Rough figures, taken from calculations and perturbed at random

## diamond (C), As_C substitution paired with N on the C site
approximate HSE06 results
binding energy (positive if they attract) (As_C(+1) + N_C(-1) → As_C–N_C(0)): 2.18 eV

## SiC [P63mc], Te substituting Si and migrating via a Si vacancy [-2], 4H
approximate r2SCAN results
migration enthalpy (within the (0 0 1) plane): 4.27 eV

## α-quartz SiO2, single As atom replacing Si as a nearest neighbour of C substituting for O
approximate HSE06 results
remark: As_Si–C_O(+1) can rearrange into a lower defect; As_Si–C_O can rearrange into a lower defect; the host may rearrange around As_Si–C_O(+2)
distance of the +2/+1 level below the conduction band: 6.56 eV

## crystalline InGaZnO4, with Ga and Zn ordered in rows, 1NN complex of N occupying one O site with one Sn atom in place of a host In atom
approximate HSE06 results
binding energy for N_O(0) + Sn_In(+1) → N_O–Sn_In(+1): -0.82 eV

## Hf0.5Zr0.5O2 in hafnia's polar orthorhombic form, with Hf and Zr in alternate (001) planes, Si substituting for Hf as a nearest neighbour of Al on the Zr sublattice
approximate HSE06 results
remark: the host may rearrange around Al_Zr–Si_Hf(+1); the host may rearrange around Al_Zr–Si_Hf(+2)
E(+2/+1) − E_VBM: 0.98 eV

## beta-Si3N4 [P63/m], carbon atom occupying a silicon site paired with a titanium atom occupying a silicon site
approximate HSE06 results
binding energy with pair and constituents neutral: 0.13 eV

## rutile SnO2, Ga on Sn's site next to Ta on Sn's site
approximate HSE06 results
binding energy in the neutral charge state: 2.51 eV

## beta-Ga2O3 [C2/m], Zn_Ga-Ga_i complex
approximate HSE06 results
remark: at or just beyond a band edge in HSE06
thermodynamic charge transition level (+2/0) from the valence band: 4.5 eV

## monoclinic HfO2, nearest-neighbour configuration of F at a site normally held by O and a single Sc atom replacing Hf
approximate HSE06 results
position of the +1/0 level above the VBM: 0.62 eV

## rock-salt MgO, one H atom in an interstitial position as a nearest neighbour of the N-on-O substitution
approximate HSE06 results
fixed-charge binding energy (q = +1): 0.85 eV

## wurtzite GaN [P63mc], nearest-neighbor pair of substitutional lithium on the gallium sublattice and an aluminum atom occupying a gallium site
approximate HSE06 results
binding energy of the -1 complex: -0.02 eV

## Si [Fd-3m], interstitial Zr, q = 0, diamond-cubic, unpaired electrons: 2
approximate r2SCAN results
remark: At the lowest form or the saddle a carrier is only weakly bound, and spreads over much of the supercell
activation energy for migration (in all three dimensions): 2.88 eV

## CuAu-I ordered InGaAs2 [P-4m2], H interstitial and one H atom in an interstitial position on neighbouring sites, an ordered alloy
approximate HSE06 results
binding energy (positive if they attract) (between neutral defects): 1.8 eV

## bixbyite Y2O3, Hf on Y's site next to interstitial O
approximate HSE06 results
binding energy for Hf_Y(+1) + O_i(+1) → Hf_Y–O_i(+2): -0.01 eV

## wurtzite AlN [P63mc], Ga_Al-Zr_Al complex
approximate HSE06 results
binding energy (Fermi level at the conduction band's bottom): -0.1 eV

## InP [F-43m], migration of interstitial beryllium, zinc-blende, charge +2
approximate HSE06 results
migration barrier (in all three dimensions): 0.91 eV

## bixbyite In2O3, Hf on In's site next to Zr on In's site
approximate HSE06 results
binding energy with pair and constituents neutral: -0.94 eV

## hafnon (HfSiO4), P on Si's site next to Si on Hf's site
approximate HSE06 results
neutral binding energy: 2.42 eV

## rhombohedral LaAlO3, 1NN complex of a single Hf atom replacing Al with a single O vacancy
approximate HSE06 results
binding energy, neutral complex from neutral partners: 0.59 eV

## NiSi, vacancy-assisted Nb on Ni sites (with V_Ni), orthorhombic
approximate r2SCAN results
energy barrier for diffusion (excluding formation) (along [0 1 0]): 2.27 eV

## wurtzite ZnO, gallium in place of one zinc atom paired with lithium at a zinc site
approximate HSE06 results
remark: Li_Zn probably holds its hole too weakly here
binding energy of the complex formed via Ga_Zn(+1) + Li_Zn(-1) → Ga_Zn–Li_Zn(0): 0.49 eV

## Si2N2O [Cmc21], nearest-neighbour configuration of Al on the Si sublattice and a vacancy left by a missing O atom
approximate HSE06 results
binding energy, neutral complex from neutral partners: 1.8 eV

## GeO2 [P42/mnm], interstitially diffusing Ta in the +3 charge state, rutile
approximate r2SCAN results
migration barrier (along [0 0 1]): 2.48 eV

## monoclinic ZrO2, Cl at an O site beside C on the O site
approximate HSE06 results
remark: a level of C_O–Cl_O may be missing
binding energy for C_O(+3) + Cl_O(+1) → C_O–Cl_O(+4): -0.39 eV

## zinc-blende ZnS, first-neighbour pair formed by a single Na atom replacing Zn and Ag occupying one Zn site
approximate HSE06 results
binding energy (positive if they attract) (Ag_Zn(-1) + Na_Zn(-1) → Ag_Zn–Na_Zn(-2)): -0.96 eV

## Al2O3, Sn on the Al site paired with a Al vacancy [-2], corundum
approximate HSE06 results
remark: 1 of the search's elastic bands or relaxations gave no result, which could hide a lower path
energy barrier for diffusion (excluding formation) (within the (0 0 1) plane): 1.94 eV

## Sc2O3 [Ia-3], Co migration by the interstitial mechanism, bixbyite, charge +3
approximate HSE06 results
remark: r2SCAN's barrier changed by -0.30 eV from the smaller supercell to the larger, so it may not be converged in the cell's size; At the highest saddle the closed shell isn't the lowest electronic state; If the spin changes on the way, to 2 unpaired electrons, the barrier in r2SCAN in the smaller cell could be as low as 2.16 eV; If the spin changes on the way, to 4 unpaired electrons, the barrier in r2SCAN could be as low as 2.07 eV; If the spin changes on the way, to 4 unpaired electrons, the barrier in HSE06 could be as low as 1.94 eV
migration barrier (in all three dimensions): 3.15 eV

## YF3 [Pnma], mobile interstitial Li in charge state +1, orthorhombic
approximate r2SCAN results
migration energy (along [0 1 0]): 1.16 eV

## rhombohedral LiTaO3, interstitial Zr atom, q = +4
approximate r2SCAN results
remark: The r2SCAN search in the smaller supercell gave a path whose top lies 0.2 eV above this path's highest saddle in that same cell; In r2SCAN the search met a form with two or more host atoms on other elements' sites, 1.7 eV under the path's top
long-range migration barrier (in all three dimensions): 4.5 eV

## ZnSe [F-43m], interstitial Si atoms, q = +2, zinc-blende
approximate HSE06 results
rate-limiting migration barrier (in all three dimensions): 1.01 eV

## SnO, O-site S with an adjacent O vacancy in charge state 0, tetragonal
approximate HSE06 results
remark: The lowest form's or the saddle's largest moves, in the smaller cell and then in HSE06, add up to over 0.8 Å, so HSE06's value is less sure
migration enthalpy (within the (0 0 1) plane): 1.26 eV

## h-BN, C atom occupying a B site next to O on the N site
approximate HSE06 results
position of the +2/+1 level above the VBM: 2.28 eV